Surrogate-model predictions

compound; space group; case; functional; remark; result
θ-alumina; C2/m; iron-hydrogen pair (Fe_Al–H_i); ML-predicted HSE06; shallow levels aren't counted; transition level below conduction band (+1/0) 3.81 eV
monoclinic ZrO2; P21/c; I on O's site next to Sb on Zr's site; surrogate HSE06; shallow levels aren't counted; transition level below conduction band (+4/+2) 4.74 eV
bixbyite In2O3; Ia-3; Sn on In's site next to interstitial In; ML-HSE06; shallow levels aren't counted; transition level below conduction band (+4/+2) 0.58 eV
GaN (gallium nitride); -; vacancy-carbon pair (V_Ga–C_i); ML-HSE06; shallow levels aren't counted; transition level below conduction band (0/-1) 1.39 eV
monoclinic hafnium oxide; -; nickel-potassium pair (Ni_Hf–K_i); ML-estimated HSE06; shallow levels aren't counted; transition level below conduction band (0/-1) 4.23 eV
rhombohedral lanthanum aluminate; R-3c; silicon-tantalum pair (Si_Al–Ta_La); ML-HSE06; shallow levels aren't counted; transition level below conduction band (0/-1) 0.3 eV
Si (silicon); -; phosphorus-lithium pair (P_Si–Li_i); estimated HSE06; shallow levels aren't counted; transition level below conduction band (+2/0) 0.27 eV
cubic yttrium oxide; -; strontium-vacancy pair (Sr_Y–V_O); ML-estimated HSE06; shallow levels aren't counted; transition level below conduction band (0/-1) 1.04 eV
4H-silicon carbide; -; beryllium-manganese pair (Be_Si–Mn_i); surrogate HSE06; shallow levels aren't counted; transition level below conduction band (+2/+1) 3.11 eV
alpha-quartz silica; P3221; fluorine-zinc pair (F_O–Zn_Si); surrogate HSE06; shallow levels aren't counted; transition level below conduction band (+1/0) 7.16 eV
monoclinic gallium oxide; -; beryllium-copper pair (Be_Ga–Cu_Ga); ML-predicted HSE06; shallow levels aren't counted; transition level below conduction band (-2/-3) 0.88 eV
ordered Hf0.5Zr0.5O2; Pc; tellurium-zirconium pair (Te_O–Zr_i), ordered alloy; ML-estimated HSE06; shallow levels aren't counted; transition level below conduction band (+8/+6) 4.84 eV
rutile germanium dioxide; -; sodium-nickel pair (Na_i–Ni_i); surrogate HSE06; shallow levels aren't counted; transition level below conduction band (+2/+1) 1.13 eV
2H-WSe2; P63/mmc; K on W's site next to Ta on W's site; ML-estimated HSE06; shallow levels aren't counted; transition level below conduction band (-1/-2) 0.66 eV
hexagonal lanthanum oxide; -; arsenic-hydrogen pair (As_O–H_i); ML-predicted HSE06; shallow levels aren't counted; transition level below conduction band (+6/+4) 3.76 eV
AlN (aluminum nitride); -; scandium-yttrium pair (Sc_Al–Y_Al); estimated HSE06; shallow levels aren't counted; transition level below conduction band (+1/0) 5.43 eV